## CdMg3Se4 in P-4m2, Se on Cd's site, in the growth that favours it most
ML-r²SCAN+rVV10 with HSE06 band edges results
remark: further charges may be stable
defect formation energy at mid-gap: 1.63 eV

## TlCuPTeSe₂ in P2₁/c, #14
ML-r²SCAN, quasi-harmonic to first order results
mean linear thermal expansion coefficient at 300 K from r2SCAN: 24.1 ×10⁻⁶ K⁻¹

## titanium phosphide on diamond (111)
ML-r²SCAN with HSE06 band edges results
remark: this method failed a lab check
barrier height ΦBn: 4.12 eV

## GdInO₂Se in P3m1, #156
ML-r²SCAN results
effective mass of electrons: 0.240 m0

## Sc₂Ir₅B₂P in P4/mbm, #127
ML-GGA-PBEsol results
intrinsic resistivity at 300 K: 34.5 uOhm cm

## LaSc₃S₆ in R-3, #148
ML-r²SCAN results
r2SCAN electronic dielectric constant: 6.57

## amorphous Se₀.₄₅As₀.₃₇Si₀.₁₂Te₀.₀₆
an ML model of a learned potential results
mass density: 3.95 g/cc

## GaSb/CdS0.625Se0.375 on GaSb(001)
ML-HSE06+SOC results
remark: this method failed a lab check
CBM of CdS₀.₆₂₅Se₀.₃₇₅ relative to GaSb: -0.59 eV

## amorphous Ru₀.₄₈Y₀.₃₅Si₀.₀₉B₀.₀₈
ML-r²SCAN results
remark: a learned potential made the glass; the modulus is about 15% above a fully relaxed glass's
Young's modulus E: 87 GPa

## Ca₁₀In₅Cu₃Pd₂ in Fm-3m, #225
ML-r²SCAN results
elastic shear modulus: 20.5 GPa

## amorphous Zn₀.₅₆Ge₀.₂₇Al₀.₁₁W₀.₀₆O₁.₄₅
ML-r²SCAN results
remark: a learned potential made the glass
DC dielectric constant: 11.1

## LiMgSbF₆ in P321, #150, 300 K
ML-r²SCAN results
isotopically pure κph: 1.41 W/m·K

## Hf₅Sn₂N₃ in R-3m, #166
ML-r²SCAN results
elastic shear modulus: 94 GPa

## K₂Nd₂Ge₂Te₂Pt₃ in F-43m, #216
ML-r²SCAN results
r2SCAN electronic dielectric constant: 14.9

## Sr4HfN4 in P-1
ML-HSE results
estimated band-gap energy: 1.88 eV

## (101)-oriented MgCdGeTe₄ surface in I-4, #82
ML-r²SCAN+rVV10 results
surface energy per unit area: 0.46 J/m²